Machine-learning estimates, not calculations

a L21 Co2MnGe(100)/orthorhombic BiTi8O7(010) stack was studied in ML-r2SCAN+rVV10, where its W_sep equals 2.9 J/m2. an orthorhombic PtGe2(101)/rhombohedral NaScO2(10-14) stack was studied in ML-r2SCAN+rVV10 (remark: this method failed a lab check: work of separation), where its W_sep equals 0.9 J/m2. a hexagonal Nb3Se4(10-10)/cubic CuBr(110) stack was studied in ML-r2SCAN+rVV10 (remark: this method failed a lab check: work of separation), where its W_sep equals 0.8 J/m2. Within ML-r2SCAN+rVV10, P63/mmc AlTi4N3(0001) on F-43m BN(111)A (remark: this method failed a lab check: work of separation) is found to have a W_sep of 4.7 J/m2. Within ML-r2SCAN+rVV10, a B20 PdGa(111)/TiSi2(010) [Cmcm] stack is found to have a W_sep of 3.3 J/m2. Within ML-r2SCAN+rVV10, a La(111) coating on K-terminated KMgF3(001) (cubic perovskite structure) (remark: this method failed a lab check: a work of adhesion's change between two substrates) is found to have a W_sep of 0.5 J/m2. Within ML-r2SCAN+rVV10, Fm-3m ThN(100) on Pca21 ZrO2(100) (remark: this method failed a lab check: work of separation) is found to have a W_sep of 2.5 J/m2. an α-SrTa2O6(100)/monoclinic LaTaO4(100) stack was studied in ML-r2SCAN+rVV10, where its W_sep equals 1.3 J/m2. an orthorhombic HfSi(001)/TiO2(110) [P42/mnm] stack was studied in ML-r2SCAN+rVV10 (remark: this method failed a lab check: work of separation), where its W_sep equals 1.5 J/m2. a rhombohedral As(0001)/trigonal SrMg2Sb2(0001) stack was studied in ML-r2SCAN+rVV10 (remark: this method failed a lab check: work of separation), where its W_sep equals 0.5 J/m2. a rhombohedral BaNiF6(10-10)/tetragonal KAlF4(001) stack was studied in ML-r2SCAN+rVV10, where its W_sep equals 0.2 J/m2. a cubic Na2Se(110)/triclinic Te3SeO8(001) stack was studied in ML-r2SCAN+rVV10, where its W_sep equals 0.4 J/m2. Within ML-r2SCAN+rVV10, Fm-3m PtIn2(110) on F-43m SiC(110) (remark: this method failed a lab check: work of separation) is found to have a W_sep of 2.3 J/m2. Within ML-r2SCAN+rVV10, a cubic LaMg2(111)/trigonal Li2CeN2(0001) stack (remark: this method failed a lab check: work of separation) is found to have a W_sep of 0.8 J/m2. Within ML-r2SCAN+rVV10, a tetragonal WSi2(110)/orthorhombic InS(101) stack (remark: this method failed a lab check: work of separation) is found to have a W_sep of 1.3 J/m2. Within ML-r2SCAN+rVV10, a TiSi2(021) [Cmcm]/B2 YAg(110) stack is found to have a W_sep of 2.8 J/m2. Within ML-r2SCAN+rVV10, a hexagonal MoC(10-10)/cubic CeO2(111) stack (remark: this method failed a lab check: work of separation) is found to have a W_sep of 1.5 J/m2. Within ML-r2SCAN+rVV10, Pm-3m BaSnO3(110) on F-43m NbFeSb(100) is found to have a W_sep of 2.4 J/m2. a V(110) coating on YTaO4(−111) (M′-fergusonite structure) was studied in ML-r2SCAN+rVV10 (remark: this method failed a lab check: a work of adhesion's change between two substrates), where its W_sep equals 2.2 J/m2. Within ML-r2SCAN+rVV10, a hexagonal Tb(10-11)/WC-type MoP(0001) stack is found to have a W_sep of 3.9 J/m2. a cubic V3Sn(100)/orthorhombic SrNbO3(010) stack was studied in ML-r2SCAN+rVV10, where its W_sep equals 2.7 J/m2. Within ML-r2SCAN+rVV10, an orthorhombic SrHfO3(001)/SiO2(100) [I-42d] stack is found to have a W_sep of 2.2 J/m2. a Mo(110) coating on Ta2B(101) (CuAl2 structure) was studied in ML-r2SCAN+rVV10 (remark: this method has passed no lab check, and failed one on pairs that react), where its W_sep equals 4.9 J/m2. a β′-TaRu(101)/orthorhombic CaSc2O4(001) stack was studied in ML-r2SCAN+rVV10 (remark: this method failed a lab check: work of separation), where its W_sep equals 2.3 J/m2. a cubic Si(111)/cubic BeS(110) stack was studied in ML-r2SCAN+rVV10, where its W_sep equals 1 J/m2. Within ML-r2SCAN+rVV10, a marcasite-type CuSe2(101)/α-W(100) stack is found to have a W_sep of 4.6 J/m2. Pnma Ir2Si(001) on P63/mmc Ru(10-10) was studied in ML-r2SCAN+rVV10, where its W_sep equals 4.5 J/m2. P-6m2 NbN(10-11) on C2/m Pt3Si(10-1) was studied in ML-r2SCAN+rVV10, where its W_sep equals 4.2 J/m2. a fcc Rh(100)/rhombohedral AlF3(01-12) stack was studied in ML-r2SCAN+rVV10 (remark: this method failed a lab check: work of separation), where its W_sep equals 0.4 J/m2. Within ML-r2SCAN+rVV10, a tetragonal TiH2(101)/rhombohedral RbLuSe2(10-11) stack (remark: this method failed a lab check: work of separation) is found to have a W_sep of 0.3 J/m2. a cubic PbSe(100)/orthorhombic Ba2PdF6(100) stack was studied in ML-r2SCAN+rVV10, where its W_sep equals 0.7 J/m2. Within ML-r2SCAN+rVV10, P63/mmc Re(10-11) on I4/mcm Co2B(101) is found to have a W_sep of 5.1 J/m2.